Surrogate-model predictions

P21/c Co2Al9(001) on P4/nmm LaSF(001)
functional: ML-r²SCAN+rVV10
remark: this method failed a lab check: work of separation
work of separation: 1.06 J/m²

SrTiO₃(110) (Pm3̄m) deposited on HfSe₃(101) (P2₁/m)
functional: ML-r²SCAN+rVV10
work of separation: 0.4 J/m²

PdCoO₂(011̄2) (R3̄m) deposited on CdS(110) (F4̄3m)
functional: ML-r²SCAN+rVV10
remark: this method failed a lab check: work of separation
work of separation: 1.09 J/m²

AuSn(101̄0) (P6₃/mmc) deposited on ScPt₃(100) (Pm3̄m)
functional: ML-r²SCAN+rVV10
work of separation: 2.63 J/m²

Co₂Si(100) (Pnma) deposited on Ca(100) (Fm3̄m)
functional: ML-r²SCAN+rVV10
work of separation: 2.66 J/m²

Pnma Sr3SiO(010) on Fd-3m Gd2Ti2O7(100)
functional: ML-r²SCAN+rVV10
work of separation: 1.97 J/m²

Ba₂Nb₅O₉(001) (P4/mmm) deposited on ZrSi(010) (Cmcm)
functional: ML-r²SCAN+rVV10
work of separation: 1.21 J/m²

Fm-3m Pt(111) on Pbam Y4C5(100)
functional: ML-r²SCAN+rVV10
work of separation: 2.95 J/m²

Y₃Ge₅(011) (Fdd2) deposited on SrHg(110) (Pm3̄m)
functional: ML-r²SCAN+rVV10
work of separation: 1.73 J/m²

I4/mmm KAgO(101) on Pnma SrZnO2(100)
functional: ML-r²SCAN+rVV10
work of separation: 0.76 J/m²

Nd(0001) (P6₃/mmc) deposited on TiAl₃(001) (I4/mmm)
functional: ML-r²SCAN+rVV10
work of separation: 2.7 J/m²

HfRu(110) (Pm3̄m) deposited on Cu(110) (Fm3̄m)
functional: ML-r²SCAN+rVV10
work of separation: 3.76 J/m²

NdHg(110) (Pm3̄m) deposited on CoSi(110) (P2₁3)
functional: ML-r²SCAN+rVV10
work of separation: 2.5 J/m²

Mg(0001) (P6₃/mmc) deposited on ZrRh₃(110) (Pm3̄m)
functional: ML-r²SCAN+rVV10
work of separation: 3.42 J/m²

MgAu(110) (Pm3̄m) deposited on Fe₂B(101) (I4/mcm)
functional: ML-r²SCAN+rVV10
work of separation: 2.38 J/m²

V₃Sb(111) (Pm3̄n) deposited on Cu(111) (Fm3̄m)
functional: ML-r²SCAN+rVV10
work of separation: 3.24 J/m²